| formula | symmetry | system | theory | remark | result |
|---|---|---|---|---|---|
| SrRh2PdSb | C2/m | - | ML-r2SCAN meta-GGA | - | unscreened plasma frequency 2.9 eV |
| (Mo,Mg)Ox-inserted amorphous SiO2/HfO2 (inserted cations: 50% Mo, 50% Mg) | - | - | ML-r2SCAN meta-GGA | a learned potential made the glass; this method failed a lab check; the HfO2 is largely crystalline | shift in threshold voltage -0.24 V |
| ferroelectric orthorhombic HfO2(100) on top of orthorhombic Te2SO7(010) | - | - | ML-r2SCAN+rVV10 with HSE06 band edges | - | valence-band offset (HfO2 minus Te2SO7) 1.5 eV |
| interface of BaGe0.5Ti0.5O3 with LaScO3 on a (001) YAl0.5Lu0.5O3 substrate | - | - | an ML model of a dielectric-dependent hybrid + SOC | this method failed a lab check | valence-band offset (BaTi0.5Ge0.5O3 minus LaScO3) -0.1 eV |
| Dy6H10KNaS7 | R-3m | temperature: 300 | ML-r2SCAN+rVV10 | - | average lattice thermal conductivity κL at 300 K without isotope scattering (Boltzmann transport equation, r2SCAN) 4 W/(m K) |
| amorphous Si12Ge9Te79 | - | - | ML-r2SCAN+D3 | a learned potential made the glass | formation energy per atom (ΔEf) 0.1 eV atom⁻¹ |
| Ce2Mg3Zr3N8 (cerium magnesium zirconium nitride) | I4/mmm | - | ML-r2SCAN meta-GGA | - | estimated Eg 0.0 eV |
| FORh (0 0 1) | P21/c | from the bulk band edges | ML-HSE06 hybrid DFT | - | ionization potential (IP) 7.7 eV |
| Cu | Fm-3m | Ru in dilute solid solution | ML-r2SCAN meta-GGA | - | solution energy relative to the elemental solute 1.1 eV |
| ordered Na4.5Li1.5Fe3P4O16 | R3 | - | ML-r2SCAN+U+rVV10 | - | estimated Eg 3.1 eV |
| amorphous Ge19Sb9Se57S15 | - | - | ML-r2SCAN+rVV10 | a learned potential made the glass | dens. 4.1 g cm⁻³ |
| LaMn2P4 (lanthanum manganese phosphide) | I4/mmm | (3 0 1) facet | ML-r2SCAN meta-GGA | - | work function φ 4.1 eV |
| RbW4O12 (rubidium tungsten oxide) | Im-3m | - | ML-HSE06 hybrid DFT | - | estimated Eg 0.0 eV |
| amorphous Si23.5Al18.4O25N33.1 | - | - | ML-r2SCAN meta-GGA | a learned potential made the glass | zero-frequency dielectric constant 8 |
| Y3Ge5/β-Ga2O3(100) stack | - | - | ML-r2SCAN with HSE06 band edges | this method failed a lab check | ΦBn 0.2 eV |
| MoCr10C3 (molybdenum chromium carbide) | Fm-3m | - | ML-r2SCAN meta-GGA | - | estimated Eg 0.0 eV |